Ge2Pb3Se4S2 [No. 6]; ML-DFT-r2SCAN; high-frequency relative permittivity 10
Bi2Ag4O9 [No. 8]; ML-DFT-HSE06; high-frequency relative permittivity 8
Cs3MnF6 [I4/mmm]; ML-DFT-HSE06; high-frequency relative permittivity 2.2
Cd3Hg2SeS4 [No. 119]; ML-r²SCAN and r²SCAN+rVV10; high-frequency relative permittivity 7.5